| Formula | Symmetry | Case | Theory | Remark | Result |
|---|---|---|---|---|---|
| LuFe3N4 | No. 8 | point defect Vac_N | ML-DD-RSH-CAM | further charges may be stable | charge-state transition level (+1/0) referenced to the VBM 1.68 eV |
| ZnS0.4375Se0.5625/MgS on GaAs(110) | - | - | ML-HSE06 + spin-orbit coupling | this method failed a lab check | valence band offset Ev(ZnS0.4375Se0.5625) − Ev(MgS) 1.47 eV |
| bilayer of NiBr | - | - | ML-r2SCAN+rVV10 | this method failed a lab check | W_sep 0.261 J m-2 |
| P6_3mc MgTe(10-10)/P-4m2 Ga2AsP(100) [zincblende (110)], coincidence cell 2 | - | - | ML-r2SCAN+rVV10 | this method failed a lab check | ideal work of separation 0.51 J m-2 |
| Ca13Al14 | C2/m | (10-1) surface | ML-DFT-r2SCAN | - | specific surface energy 0.77 J m-2 |
| Pm-3m TlCl(110) on Fm-3m SrS(100) | - | - | ML-r2SCAN+rVV10 with HSE06 band edges | - | valence band offset Ev(TlCl) − Ev(SrS) -0.25 eV |
| La2CuFeO6 | No. 14 | - | ML-r2SCAN+U | without LO-TO splitting | maximum zone-center phonon frequency (no LO-TO splitting) 581 1/cm |
| amorphous Nb50Fe35Ge15 oxide | - | - | ML-DFT-r2SCAN | a learned potential made the glass | static relative permittivity 17.4 |
| Al2Ga2TeSe4S(010) | No. 43 | - | ML-r2SCAN+rVV10 | - | ionization potential 6.02 eV |
| Co4Ru5Sn | No. 12 | - | ML-DFT-r2SCAN | - | formation enthalpy 0.16 eV/atom |
| Mo3GaGe4(112) | No. 71 | - | an ML model of the study of adsorption in HSE06 (starting from r2SCAN's structures) | - | oxygen adsorption energy calculated with the HSE06 hybrid functional -0.41 eV |
| LiAg2SbSeS3(110) | No. 14 | - | ML-DFT-r2SCAN | - | specific surface energy 0.24 J m-2 |
| ReB2(10−10) (rhenium diboride type)/W(110) interface | - | - | ML-r2SCAN+rVV10 | this method failed a lab check | ideal work of separation 5.77 J m-2 |
| CrSbO3 | No. 62 | - | ML-DFT-HSE06 | - | estimated bandgap energy 2.67 eV |
| ZrTa5C6(100) | No. 12 | - | ML-RPBE | - | RPBE adsorption energy of N 0.28 eV |
| Pt5InP | No. 143 | paired Pt-on-In and In-on-Pt antisites, charge: 0 | ML-DFT-r2SCAN | - | formation energy of a close antisite pair 1.98 eV |